# Approximate values from a learned model

We ran ML-r2SCAN on the (0 1 0) surface plane of AuMoB4 (Pbam, No. 55) and found that its surface energy is 1.63 J/m².
When the (103) surface of Au6Cd8Al (P-4m2) is calculated with ML-r2SCAN, the surface energy is 0.75 J/m².